Estimates, from a fitted model

For each compound: ML-estimated formation energy [eV/atom]; ML-estimated Young's modulus [GPa]; ML-estimated bulk modulus [GPa]; ML-estimated atomic volume [Å³ per atom]
CsGe2: -0.25 31.3 22.2 33
Mn7Pd3: -0.26 148 100 14.7
Ni2C: 0.07 189 218 9.2
NbAg3SBr6: -0.72 21.1 19.6 27
TcAu: 0.14 220 209 15.7
Ga2Sb: -0.08 64 54 23
AgPrF4: -3.25 69 77 14.9
LiPrSe2: -1.90 64 42.7 24
lithium hexafluorosilicate: -3.43 65 42.0 10.1
strontium nitride: -0.70 69 61 23
La2O2N2: -2.41 146 126 15.0
Ca3Gd2F12: -4.31 100 82 13.1
AgSe: -0.10 29.9 40.8 23
La11N6 (P-1): -1.14 89 68 24
CsCdH3: -0.15 27.1 14.7 19.4
Ni2CoIn: -0.09 134 155 13.1
RbEuTiBi2O7: -2.40 107 78 15.2
LiAg3Mo2O8 (P-3m1): -1.47 42.2 66 13.6
CuCoIn: 0.02 127 121 14.3
Sr2InIr: -0.41 47.7 46.1 29
Ag9Br21FeSc3: -1.03 22.5 23.3 27
Zn9GeP2S4O28: -1.89 87 74 12.0
Ni3La2O6: -2.41 163 141 12.1
cesium selenide (P-3m1): -1.32 15.3 13.5 45
Sn3Pb2O8: -1.69 107 88 14.8
Cs6K3Sc5S2I20: -1.64 18.0 12.8 42
Zr2Bi: -0.55 100 94 23
LiAuCl2.4F1.6: -1.25 23.9 20.5 19.4
Er2PBr5Cl6: -1.60 17.4 14.3 31
MnIr3: -0.19 431 273 13.8
PIr: -0.60 245 238 14.3
Ce2C3O: -1.28 119 104 15.6